Machine-learning estimates, not calculations

ML-estimated r2SCAN+rVV10 predicts that CoAl(100)/NiAs(10$\bar{1}$1) has a work of separation W$_{sep}$ of 4.33 J m⁻². ML-estimated r2SCAN+rVV10 gives I-42d CuPN2(100) on R-3m Bi2Te2Se(0001) a work of separation W$_{sep}$ of 0.58 J m⁻². ML-estimated r2SCAN+rVV10 predicts that K$_{2}$PdCl$_{6}$(111)/TiS$_{2}$(0001) has a work of separation W$_{sep}$ of 0.25 J m⁻². ML-estimated r2SCAN+rVV10 predicts that Cmcm SrSn(010) on P-43m Cu3NbSe4(110) (remark: this method failed a lab check: work of separation) has a work of separation W$_{sep}$ of 1.07 J m⁻². ML-estimated r2SCAN+rVV10 predicts that P63/mmc Ti3AlC2(0001) on Pmc21 AlGaN2(110) [wurtzite (10-10)] (remark: this method failed a lab check: work of separation) has a work of separation W$_{sep}$ of 3.85 J m⁻². ML-estimated r2SCAN+rVV10 gives I4/mcm V5Si3(101) on P63mc PbI2(0001) (remark: this method failed a lab check: work of separation) a work of separation W$_{sep}$ of 0.95 J m⁻². ML-estimated r2SCAN+rVV10 gives PdGa(111)/V$_{3}$Sb(100) a work of separation W$_{sep}$ of 3.34 J m⁻². ML-estimated r2SCAN+rVV10 predicts that Pt(111)/Ba$_{3}$As$_{2}$O$_{8}$(0001) (remark: this method failed a lab check: work of separation) has a work of separation W$_{sep}$ of 0.6 J m⁻². ML-estimated r2SCAN+rVV10 predicts that CsN$_{3}$(100)/CaI$_{2}$(0001) has a work of separation W$_{sep}$ of 0.18 J m⁻². ML-estimated r2SCAN+rVV10 gives Hf(10$\bar{1}$1)/Co$_{2}$MnSn(100) a work of separation W$_{sep}$ of 4.89 J m⁻². ML-estimated r2SCAN+rVV10 predicts that TiB(101)/ZrW$_{2}$(100) has a work of separation W$_{sep}$ of 5 J m⁻². ML-estimated r2SCAN+rVV10 gives ZrSi(010)/MgTe(10$\bar{1}$0) (remark: this method failed a lab check: work of separation) a work of separation W$_{sep}$ of 0.74 J m⁻².